ML-r2SCAN+rVV10 gives hexagonal MoS2(0001) covered by body-centered cubic Li(110) (remark: this method failed a lab check) a work of separation of 0.97 J m⁻².
ML-r2SCAN+rVV10 gives Cu3Au-type HfIr3(110) covered by rhombohedral Bi2Se3(0001) (remark: this method failed a lab check) a work of separation of 2.45 J m⁻².
ML-r2SCAN+rVV10 gives orthorhombic perovskite SrNbO3(010) covered by tetragonal CuAl2(110) (remark: this method failed a lab check) a work of separation of 1.94 J m⁻².
ML-r2SCAN+rVV10 predicts that orthorhombic K2S3(110) covered by hexagonal Hf(0001) (remark: this method failed a lab check) has a work of separation of 2.80 J m⁻².
ML-r2SCAN+rVV10 predicts that yellow TlI(010) covered by tetragonal CdZnTe2(100) [zincblende (110)] (remark: this method failed a lab check) has a work of separation of 0.27 J m⁻².
ML-r2SCAN+rVV10 gives Fm-3m Ca(100) on P63/mmc Ti2AlN(10-10) (remark: this method failed a lab check) a work of separation of 1.29 J m⁻².
ML-r2SCAN+rVV10 gives tetragonal Ti2N(210) covered by wurtzite-stannite Cu2MgSiS4(010) (remark: this method failed a lab check) a work of separation of 2.22 J m⁻².
ML-r2SCAN+rVV10 gives cubic CoO(100) covered by orthorhombic YCuS2(100) (remark: this method failed a lab check) a work of separation of 0.73 J m⁻².
ML-r2SCAN+rVV10 predicts that Cmcm InPO4(011) on P-4m2 CdZnTe2(100) [zincblende (110)], fit 2 (remark: this method failed a lab check) has a work of separation of 0.61 J m⁻².
ML-r2SCAN+rVV10 predicts that Im-3m W(110) on Cmcm MgTi2O5(110) (remark: this method failed a lab check) has a work of separation of 1.79 J m⁻².
ML-r2SCAN+rVV10 gives Pa-3 SrN2O6(110) on Fd-3m Si(110), fit 2 (remark: this method failed a lab check) a work of separation of 0.92 J m⁻².
ML-r2SCAN+rVV10 gives hexagonal ZnO(0001)A covered by tetragonal LaCuOSe(100) (remark: this method failed a lab check) a work of separation of 1.58 J m⁻².
ML-r2SCAN+rVV10 gives tetragonal Cu2ZnGeSe4(001) covered by hexagonal NbN(10-10) (remark: this method failed a lab check) a work of separation of 0.68 J m⁻².
ML-r2SCAN+rVV10 predicts that hcp Er(0001) covered by orthorhombic FeAl6(001) (remark: this method failed a lab check) has a work of separation of 2.95 J m⁻².
ML-r2SCAN+rVV10 predicts that monoclinic ZnSiO3(100) covered by hexagonal Mg(10-10) (remark: this method failed a lab check) has a work of separation of 2.09 J m⁻².
ML-r2SCAN+rVV10 predicts that cubic BaSnO3(100) covered by hexagonal TiSe(10-10) (remark: this method failed a lab check) has a work of separation of 1.10 J m⁻².
ML-r2SCAN+rVV10 predicts that cubic TiPtGe(110) covered by orthorhombic perovskite BaTiO3(010), coincidence cell 2 (remark: this method failed a lab check) has a work of separation of 2.07 J m⁻².
ML-r2SCAN+rVV10 gives orthorhombic ZrTe5(010) covered by NaCl-type LiI(100) (remark: this method failed a lab check) a work of separation of 0.21 J m⁻².
ML-r2SCAN+rVV10 gives P312 SrGeTeO6(0001) on R-3c TeO3(11-20) (remark: this method failed a lab check) a work of separation of 0.76 J m⁻².
ML-r2SCAN+rVV10 predicts that hexagonal WS2(0001) covered by tetragonal AlInP2(100) [zincblende (110)] (remark: this method failed a lab check) has a work of separation of 0.24 J m⁻².
ML-r2SCAN+rVV10 predicts that I-4 Ni3P(110) on I-43d Bi4Sn3O12(110) (remark: this method failed a lab check) has a work of separation of 1.18 J m⁻².
ML-r2SCAN+rVV10 predicts that Pnma Pd3B(010) on P-3m1 SrMg2As2(10-11), fit 3 (remark: this method failed a lab check) has a work of separation of 1.78 J m⁻².
ML-r2SCAN+rVV10 gives 6H SiC(0001)B covered by tetragonal Nb21S8(100) (remark: this method failed a lab check) a work of separation of 4.39 J m⁻².
ML-r2SCAN+rVV10 predicts that P63/mmc Ti3Al(0001) on Fm-3m Ag(111) (remark: this method failed a lab check) has a work of separation of 3.00 J m⁻².